amorphous SiBPLiOx (Si:B:P:Li = 44:38:9:9) by ML-r²SCAN (remark: a learned potential made the glass) -> total dielectric constant (electronic + ionic) 4.10
C8H10N14O4 (space group #2) by ML-r²SCAN and r²SCAN+rVV10 -> total (electronic + ionic) dielectric constant 4.34
Zr2Ir2SnGe (space group #6) by ML-r²SCAN -> conduction-band effective mass 0.84 m_0
C6H10NO5P (space group P-1) by ML-r²SCAN+U -> m_h* 11.5 m_0
Ca4La4Y10MgZr (space group R3m) by ML-r²SCAN -> ΔH_f 0.05 eV per atom
tin disulfide (SnS2) (space group #166), substitutional P impurity at the S site (PS) by ML-DD-RSH-CAM (remark: further charges may be stable) -> trap level E_t − E_v (0/-) 1.59 eV
W3Se2S4 (space group P-3m1), (0001) surface, from the bulk band edges by ML-HSE06 -> ionisation energy 5.51 eV
CsBa3NaCa3In2Bi8 (space group P1) by ML-r²SCAN+rVV10 -> predicted energy band gap 0.16 eV
Hf4ZrTi4In5N3 (space group #139) by ML-r²SCAN -> bulk elastic modulus 128 GPa
Ag3ReO2(CN)4 (space group #164) by ML-r²SCAN -> conduction-band effective mass 1.77 m_0
Sr3SnO (space group #221), interchange of one Sr atom and one Sn atom, charge: 0 by ML-r²SCAN+rVV10 -> defect formation energy E_form of a closely spaced antisite pair 7.72 eV
Sc4InTe3 (space group #13) by ML-r²SCAN+rVV10 -> elastic shear modulus 36.2 GPa
aluminum (Al), isolated La impurity by ML-r²SCAN -> solution enthalpy referenced to the pure solute element 0.45 eV
Fe3Cu (space group #160), (01-18) surface by an ML model of the study of adsorption in HSE06+D4 (starting from r²SCAN+rVV10's structures) -> ΔE_ads(CO) at the HSE06-D4 level -1.93 eV
Mg2Zr2Ir3 (space group #107) by ML-r²SCAN -> electrical resistivity at 300 K 16.2 μΩ·cm
Nb5In3 (space group #65), (221) surface by ML-RPBE -> DFT-RPBE adsorption energy E_ads of H -1.01 eV
Ag2GeI4 (space group #82), (001) surface, from the bulk band edges by ML-HSE06 -> ionisation energy 6.07 eV
amorphous Si57Al22La15Sr6 oxide by an ML model of a learned potential -> mass density (ρ) 3.15 g/cm³
amorphous Si-La-O-N (cation ratio Si:La = 58:42, N/(N+O) = 0.5) by ML-r²SCAN with HSE06's shift (remark: a learned potential made the glass; this method failed a lab check) -> predicted Tauc gap 4.06 eV
PrZr3F15 (space group #160), (11-20) surface by ML-r²SCAN -> surface formation energy 0.52 J/m^2
Ra2NCl (space group #146) by ML-r²SCAN+rVV10 -> m_h* 4.6 m_0
KAcW2O8 (space group #12) by ML-r²SCAN -> average LTC at room temperature excluding isotope scattering, from r2SCAN Boltzmann transport calculations 2.14 W/mK
stack of two Ir3Se4I monolayers by ML-r²SCAN+rVV10 (remark: this method failed a lab check) -> interlayer separation energy 0.394 J/m^2
Na2SrCa18Ir3 (space group #15) by ML-r²SCAN -> unscreened plasma frequency ω_p from the r²SCAN functional 2.26 eV
amorphous As–Sb–Te–S (3 at.% As, 6 at.% Sb, 77 at.% Te and 14 at.% S) by ML-r²SCAN+rVV10 (remark: a learned potential made the glass) -> energy of formation 0.09 eV per atom
GaAs(100) with a LaIr2 overlayer by ML-r²SCAN -> interfacial energy 0.08 J/m^2
GdPBr6 (space group #5), (101) surface by ML-r²SCAN+rVV10 -> surface formation energy 0.16 J/m^2
ZrBiSe (space group #129) by ML-PBEsol -> elastic shear modulus 32.4 GPa
CsZnSb (space group #187) by ML-r²SCAN+rVV10 -> m_h* 0.36 m_0
amorphous Al-Ba-O-N (cation ratio Al:Ba = 52:48, N/(N+O) = 0.26) by ML-r²SCAN+rVV10 (remark: a learned potential made the glass) -> mass density (ρ) 4.55 g/cm³
CuAu(101) bonded to CaO(001) by ML-r²SCAN+rVV10 with HSE06 band edges -> electron Schottky barrier 3.16 eV
Na2TiMoO6 (space group #14), neutral vacancy on the O sublattice (VO), O-rich by ML-r²SCAN -> defect formation enthalpy ΔH_f 3.47 eV